- cubic BaO(100)/cubic CuI(110) interface: ML-r2SCAN+rVV10 with HSE06 band edges valence offset (film less substrate) -0.19 eV